{"formula": "NiZn/GaN(000-1) stack", "xc": "ML-r2SCAN", "interface energy [J/m2]": 1.52}
{"formula": "HfNi2Ga/diamond(111) stack", "xc": "ML-r2SCAN", "interface energy [J/m2]": 3.07}